Estimated by a model fitted to DFT

## film of cubic Nb(100) on orthorhombic RuB₂(110)
ML-estimated r²SCAN+rVV10 results
work of separation: 4.74 J/m²

## film of rhombohedral Ni₃C(011̄2) on orthorhombic Al₄CO₄(110)
ML-estimated r²SCAN+rVV10 results
remark: this method failed a lab check: work of separation
work of separation: 1.39 J/m²

## Pm-3m MgPd(111) on I4/m Ga2Te5(101)
ML-estimated r²SCAN+rVV10 results
remark: this method failed a lab check: work of separation
work of separation: 1.8 J/m²

## film of cubic Fe(110) on rhombohedral RbHoSe₂(101̄4)
ML-estimated r²SCAN+rVV10 results
remark: this method failed a lab check: work of separation
work of separation: 1.3 J/m²

## film of hexagonal V₂AlC(0001) on cubic Pd₁₆S₇(110)
ML-estimated r²SCAN+rVV10 results
work of separation: 4.41 J/m²

## Fd-3m YIr2(100) on Fm-3m ZrO2(110)
ML-estimated r²SCAN+rVV10 results
remark: this method failed a lab check: work of separation
work of separation: 2.2 J/m²

## film of tetragonal TiAl₃(101) on rhombohedral LiPb(101̄1)
ML-estimated r²SCAN+rVV10 results
work of separation: 1.81 J/m²

## film of cubic Ni₃Si(100) on cubic ScS(100)
ML-estimated r²SCAN+rVV10 results
work of separation: 2.7 J/m²

## P63mc MoN(10-10) on I-4 ZnGa2Te4(100)
ML-estimated r²SCAN+rVV10 results
remark: this method failed a lab check: work of separation
work of separation: 0.97 J/m²

## film of trigonal Ta₂C(0001) on rhombohedral RbLaO₂(0001)
ML-estimated r²SCAN+rVV10 results
remark: this method failed a lab check: work of separation
work of separation: 0.42 J/m²

## film of cubic Na(100) on hexagonal Ru₂B₃(101̄0)
ML-estimated r²SCAN+rVV10 results
work of separation: 1.57 J/m²

## film of cubic LiAlGe(110) on cubic RbAu(110)
ML-estimated r²SCAN+rVV10 results
work of separation: 0.93 J/m²